Estimated by a model fitted to DFT

formula & theory & separation work [J/m2] \\
\hline
Sr$_{2}$NI(0001)/InP(111)B stack & ML-r2SCAN+rVV10 & 0.22 \\